# Neural-network predictions for known or invented materials

We ran ML-HSE06 + SOC on In0.3125Ga0.6875As0.3125Sb0.6875/GaSb, pseudomorphic on GaSb(110) (remark: this method failed a lab check) and found that its conduction band discontinuity ΔEc (positive if higher in GaSb) is 0.43 eV.

When InxAl1−xP (x = 0.6875)/In0.4375Ga0.5625As0.9375P0.0625, pseudomorphic on InAs(001) is calculated with ML-HSE06 + SOC (remark: this method failed a lab check), the conduction band discontinuity ΔEc (positive if higher in In0.4375Ga0.5625As0.9375P0.0625) is -0.69 eV.

When InAs/AlP0.125Sb0.875 on GaSb(001) is calculated with ML-HSE06 + SOC (remark: this method failed a lab check), the conduction band discontinuity ΔEc (positive if higher in AlP0.125Sb0.875) is 1.28 eV.

We ran ML-HSE06 + SOC on In0.1875Ga0.8125As0.375Sb0.625/In0.375Al0.625As0.25Sb0.75 on GaSb(001) (remark: this method failed a lab check) and found that its conduction band discontinuity ΔEc (positive if higher in In0.375Al0.625As0.25Sb0.75) is 0.72 eV.

We ran ML-HSE06 + SOC on ZnxCd1−xSe (x = 0.375)/MgS0.8125Se0.125Te0.0625, pseudomorphic on InP(001) (remark: this method failed a lab check) and found that its conduction band discontinuity ΔEc (positive if higher in MgS0.8125Se0.125Te0.0625) is 1.17 eV.

When In0.125Al0.25Ga0.625Sb/In0.875Ga0.125As0.3125P0.6875, pseudomorphic on AlP0.125Sb0.875(001) is calculated with ML-HSE06 + SOC (remark: this method failed a lab check), the conduction band discontinuity ΔEc (positive if higher in In0.875Ga0.125As0.3125P0.6875) is -0.81 eV.

When In0.625Al0.25Ga0.125As/InxGa1−xAs (x = 0.375), pseudomorphic on InP(110) is calculated with ML-HSE06 + SOC (remark: this method failed a lab check), the conduction band discontinuity ΔEc (positive if higher in In0.375Ga0.625As) is -0.26 eV.

When In0.1875Al0.125Ga0.6875As0.5P0.5/GaAs on GaP(001) is calculated with ML-HSE06 + SOC (remark: this method failed a lab check), the conduction band discontinuity ΔEc (positive if higher in GaAs) is 0.01 eV.

When In0.8125Al0.125Ga0.0625As/GaSb, pseudomorphic on InP(110) is calculated with ML-HSE06 + SOC (remark: this method failed a lab check), the conduction band discontinuity ΔEc (positive if higher in GaSb) is 0.66 eV.

We ran ML-HSE06 + SOC on InAs/InxAl1−xAs (x = 0.625), pseudomorphic on MgS0.6875Se0.3125(110) (remark: this method failed a lab check) and found that its conduction band discontinuity ΔEc (positive if higher in In0.625Al0.375As) is 0.52 eV.

When InxAl1−xP (x = 0.625)/Al0.1875Ga0.8125As0.75P0.25, pseudomorphic on Ge(110) is calculated with ML-HSE06 + SOC (remark: this method failed a lab check), the conduction band discontinuity ΔEc (positive if higher in Al0.1875Ga0.8125As0.75P0.25) is 0.05 eV.

We ran ML-HSE06 + SOC on GaP/InxAl1−xAs (x = 0.25), pseudomorphic on GaAs(001) (remark: this method failed a lab check) and found that its conduction band discontinuity ΔEc (positive if higher in In0.25Al0.75As) is 0.15 eV.

When InAs/In0.4375Al0.5625As0.5625P0.4375, pseudomorphic on GaSb(001) is calculated with ML-HSE06 + SOC (remark: this method failed a lab check), the conduction band discontinuity ΔEc (positive if higher in In0.4375Al0.5625As0.5625P0.4375) is 0.85 eV.

When MgS0.875Te0.125/In0.8125Ga0.1875P on InP(001) is calculated with ML-HSE06 + SOC (remark: this method failed a lab check), the conduction band discontinuity ΔEc (positive if higher in In0.8125Ga0.1875P) is -0.86 eV.

When Si1−xGex (x = 0.78125)/Si1−xGex (x = 0.3125), pseudomorphic on Si0.5Ge0.5(110) is calculated with ML-HSE06 + SOC (remark: this method failed a lab check), the conduction band discontinuity ΔEc (positive if higher in Si0.6875Ge0.3125) is -0.20 eV.

When AlxGa1−xSb (x = 0.4375)/InxGa1−xSb (x = 0.3125), pseudomorphic on InAs(001) is calculated with ML-HSE06 + SOC (remark: this method failed a lab check), the conduction band discontinuity ΔEc (positive if higher in In0.3125Ga0.6875Sb) is -0.47 eV.

We ran ML-HSE06 + SOC on In0.9375Ga0.0625As0.4375P0.5625/Al0.75Ga0.25As0.375Sb0.625, pseudomorphic on GaAs(110) (remark: this method failed a lab check) and found that its conduction band discontinuity ΔEc (positive if higher in Al0.75Ga0.25As0.375Sb0.625) is 0.33 eV.

When InAs/MgSe0.4375Te0.5625 on InAs(001) is calculated with ML-HSE06 + SOC (remark: this method failed a lab check), the conduction band discontinuity ΔEc (positive if higher in MgSe0.4375Te0.5625) is 1.57 eV.

When InxGa1−xAs (x = 0.6875)/InxGa1−xP (x = 0.75), pseudomorphic on InP(001) is calculated with ML-HSE06 + SOC (remark: this method failed a lab check), the conduction band discontinuity ΔEc (positive if higher in In0.75Ga0.25P) is 0.47 eV.

We ran ML-HSE06 + SOC on HgxZn1−xS (x = 0.4375)/InAs1−xPx (x = 0.4375), pseudomorphic on GaAs(001) (remark: this method failed a lab check) and found that its conduction band discontinuity ΔEc (positive if higher in InAs0.5625P0.4375) is 0.16 eV.

We ran ML-HSE06 + SOC on In0.75Al0.25As/In0.125Al0.875Sb on InAs(001) (remark: this method failed a lab check) and found that its conduction band discontinuity ΔEc (positive if higher in In0.125Al0.875Sb) is 1.05 eV.

We ran ML-HSE06 + SOC on In0.5Ga0.5Sb/In0.875Al0.125Sb on In0.4375Ga0.5625Sb(001) (remark: this method failed a lab check) and found that its conduction band discontinuity ΔEc (positive if higher in In0.875Al0.125Sb) is 0.16 eV.

When CdS1−xTex (x = 0.3125)/AlAs1−xSbx (x = 0.6875), pseudomorphic on In0.125Al0.875Sb(001) is calculated with ML-HSE06 + SOC (remark: this method failed a lab check), the conduction band discontinuity ΔEc (positive if higher in AlAs0.3125Sb0.6875) is 0.83 eV.

When InP/In0.6875Al0.1875Ga0.125As0.5P0.5 on InAs(001) is calculated with ML-HSE06 + SOC (remark: this method failed a lab check), the conduction band discontinuity ΔEc (positive if higher in In0.6875Al0.1875Ga0.125As0.5P0.5) is 0.01 eV.

We ran ML-HSE06 + SOC on InxGa1−xP (x = 0.9375)/InAs1−xPx (x = 0.5), pseudomorphic on In0.25Al0.75As(001) (remark: this method failed a lab check) and found that its conduction band discontinuity ΔEc (positive if higher in InAs0.5P0.5) is -0.23 eV.

We ran ML-HSE06 + SOC on AlAs/ZnxMg1−xSe (x = 0.875), pseudomorphic on GaAs(110) (remark: this method failed a lab check) and found that its conduction band discontinuity ΔEc (positive if higher in Zn0.875Mg0.125Se) is -0.16 eV.

We ran ML-HSE06 + SOC on InxGa1−xSb (x = 0.5)/InxAl1−xSb (x = 0.125), pseudomorphic on GaSb(110) (remark: this method failed a lab check) and found that its conduction band discontinuity ΔEc (positive if higher in In0.125Al0.875Sb) is 0.45 eV.

When In0.1875Al0.125Ga0.6875P/In0.25Al0.6875Ga0.0625As on GaAs(001) is calculated with ML-HSE06 + SOC (remark: this method failed a lab check), the conduction band discontinuity ΔEc (positive if higher in In0.25Al0.6875Ga0.0625As) is 0.05 eV.

When Al0.8125Ga0.1875Sb/In0.625Al0.125Ga0.25As0.0625P0.9375 on In0.375Al0.625As(001) is calculated with ML-HSE06 + SOC (remark: this method failed a lab check), the conduction band discontinuity ΔEc (positive if higher in In0.625Al0.125Ga0.25As0.0625P0.9375) is -0.26 eV.

When GaAs0.3125Sb0.6875/AlP on GaAs(110) is calculated with ML-HSE06 + SOC (remark: this method failed a lab check), the conduction band discontinuity ΔEc (positive if higher in AlP) is -0.11 eV.

When In0.4375Al0.5625As0.5625P0.4375/In0.6875Al0.25Ga0.0625As0.9375P0.0625 on In0.875Al0.125As(001) is calculated with ML-HSE06 + SOC (remark: this method failed a lab check), the conduction band discontinuity ΔEc (positive if higher in In0.6875Al0.25Ga0.0625As0.9375P0.0625) is -0.52 eV.

When InxGa1−xP (x = 0.625)/InxAl1−xP (x = 0.625), pseudomorphic on GaSb(001) is calculated with ML-HSE06 + SOC (remark: this method failed a lab check), the conduction band discontinuity ΔEc (positive if higher in In0.625Al0.375P) is 0.42 eV.